Learned estimates of DFT results for materials that may not exist (not first-principles results)

Crystal; Symmetry; Case; Functional; Remark; Result
Fe4Ir3Ge; R-3m; -; ML-r2SCAN; -; estimated band gap 0.00 eV
InAl₂Sb₃ (indium aluminum antimonide); I4̄m2, no. 119; temperature: 300; ML-r2SCAN+rVV10; -; lattice contribution to the thermal conductivity at 300 K (directional average, single isotope per element, r2SCAN + BTE) 16.5 W/(m K)
fresnoite-type (NH₄)₂V₃O₈; -; -; ML-r2SCAN+U; -; shear modulus μ 27.9 GPa
Mn₅Zr₂Ti₃O₁₅ (manganese zirconium titanium oxide); Pmm2, no. 25; neutral O vacancy, O-rich; ML-r2SCAN; -; E_form 5.28 eV
YCr3(AlO3)4; R32; -; ML-r2SCAN+U; -; electron effective mass 4.9 mₑ
Pt3Sn on ZnO(10-10); -; -; ML-r2SCAN with HSE06 band edges; this method failed a lab check; electron barrier height 0.19 eV
La2CuAlO6; P21/c; neutral O vacancy, O-rich; ML-r2SCAN; -; E_form 2.16 eV
Y₂CuSb₄ (yttrium copper antimonide); C2/m, no. 12; -; ML-r2SCAN+rVV10; -; estimated band gap 0.00 eV
interface between WN and InGaP₂ (110); -; -; ML-r2SCAN; -; interfacial energy -0.97 J/m^2
amorphous Mo94Te6 oxide; -; -; ML-r2SCAN+rVV10; a learned potential made the glass; material density 4.68 g cm⁻³
SrHg₈Zn₇O₁₆ (strontium mercury zinc oxide); C2/m, no. 12; -; ML-r2SCANh; -; formation energy per atom -1.05 eV atom⁻¹
CdZnMo₂O₈ (cadmium zinc molybdenum oxide); P3̄m1, no. 164; (101̄2) facet, from the bulk band edges; ML-r2SCAN; -; ionization energy 8.27 eV
Ga₆SnBi₂Pd₃ intermetallic; F4̄3m, no. 216; -; ML-r2SCAN; -; shear modulus μ 18.1 GPa
MgIn₂TeS₆; C2/c, no. 15; -; ML-HSE06; -; estimated band gap 2.06 eV
CaRb₂Ge₂Cl₈; Pnn2, no. 34; carriers: holes; ML-HSE06 with spin-orbit coupling where it matters, averaged at 300 K, over all directions; -; HSE06 mean hole effective mass m_h* 0.61 mₑ
Mg₆CuAg intermetallic; I4/mmm, no. 139; -; ML-r2SCAN; -; formation energy per atom -0.04 eV atom⁻¹
MgGeN₂; Pna2₁, no. 33; substitutional Li on the Mg site; ML-DD-RSH-CAM; further charges may be stable; acceptor ionization energy (−/0) 1.51 eV
a-Al₀.₇₁Hf₀.₂₂Y₀.₀₇O₁.₆₁; -; -; ML-r2SCAN; a learned potential made the glass; dielectric constant κ (static) 11.6
NaAg₃Zn₂Si₂S₈; P4̄, no. 81; -; ML-DD-RSH-CAM with spin-orbit coupling; -; estimated band gap 3.69 eV
YbZn intermetallic; Pm3̄m, no. 221; -; ML-r2SCAN; -; shear modulus μ 31.5 GPa
interface between HfNi₂Ga and InP (110); -; -; ML-r2SCAN with HSE06 band edges; this method failed a lab check; electron barrier height 0.22 eV
La2NdAg3Se6; F-43m; -; ML-r2SCAN; -; lattice contribution to the thermal conductivity at 300 K (directional average, single isotope per element, r2SCAN + BTE) 0.51 W/(m K)
ZrN (zirconium nitride); Fm3̄m, no. 225; (100) facet; ML-RPBE; -; E_ad of H using RPBE -0.08 eV
P-31m CaSb2O6(11-20) on Imma Zn2SnO4(001) [spinel (100)]; -; -; ML-r2SCAN+rVV10 with HSE06 band edges; -; valence band step from Zn₂SnO₄ to CaSb₂O₆ -1.43 eV